## rock salt-type NbN(001)/TiAl(101) interface
ML-r²SCAN+rVV10 results
remark: this method failed a lab check
work of separation: 2.59 J m⁻²

## MgHf3Rh4 (R-3m)
ML-r²SCAN results
predicted E_gap: 0.00 eV

## InSb3O6(PO4)2 (C2/m)
ML-HSEsol results
formation energy: -1.80 eV per atom

## Pd6In2P (P-62m)
ML-r²SCAN results
formation energy: -0.55 eV per atom

## FrCu3P3O8F6 (C2/c, No. 15)
ML-r²SCAN results
hole effective mass mh*: 10.4 m0

## B2CS (I-42d, No. 122)
ML-r²SCAN results
static k value: 9.2

## Al with Cl in solid solution (550 K)
ML-r²SCAN results
ΔG_seg at grain boundaries: -1.41 eV

## CrTiN2(010) (Imm2, No. 44)
ML-PBEsol results
work function φ: 3.88 eV

## ZrCuSi2 (P4/nmm), (112) surface
ML-r²SCAN results
work function φ: 4.38 eV

## TaNi2Ga deposited on AlN(10-10)
ML-r²SCAN with HSE06 band edges results
remark: this method failed a lab check
ΦBn: 2.68 eV

## amorphous Sb77La19Ta4 oxide
ML-r²SCAN results
remark: a learned potential made the glass
predicted band gap Eg including band-tail states: 2.74 eV

## a-Ga–Al–As–S (35 at.% Ga, 15 at.% Al, 6 at.% As and 44 at.% S)
ML-r²SCAN+D3 results
remark: a learned potential made the glass
ΔE_form: -0.83 eV per atom

## C11H12N2O2 (P2_1, No. 4)
ML-HSE06 results
predicted E_gap: 4.06 eV

## Ga4Ge2AsN2 (C2/m)
ML-r²SCAN+rVV10 results
formation energy: -0.22 eV per atom

## bilayer of NiH
ML-r²SCAN+rVV10 results
remark: this method failed a lab check
work of separation: 0.487 J m⁻²

## AgNi on amorphous Al2O3
ML-r²SCAN results
remark: a learned potential made the glass; this method failed a lab check
EWF: 4.12 eV

## In0.4375Al0.0625Ga0.5As0.5P0.5/AlP heterojunction on GaAs(001)
ML-HSE06+SOC results
remark: this method failed a lab check
conduction band lineup (second layer measured from the first layer): -0.31 eV

## AgNbO3/LaAlO3 on CaTiO3(001)
an ML model of a dielectric-dependent hybrid+SOC results
remark: this method failed a lab check
conduction band lineup (second layer measured from the first layer): 2.54 eV

## Ti3Mn3CoSi8Rh (R3, No. 146)
ML-OFR2 results
formation energy: -0.60 eV per atom

## La15Fe2Ti8O35 (C2/c)
ML-HSE06 results
predicted E_gap: 1.13 eV

## V2Ru3Zn (P4/mmm)
ML-r²SCAN results
plasma energy ħω_p: 3.43 eV

## a-Si0.56Al0.42Ti0.02Ox
ML-r²SCAN results
remark: a learned potential made the glass
ΔE_form: -2.99 eV per atom

## GaRh7O12 (C2/m, No. 12)
ML-HSE06 results
predicted E_gap: 2.24 eV

## BiRhB(101) (Pnma, No. 62)
ML-r²SCAN+rVV10 results
surface formation energy: 0.56 J m⁻²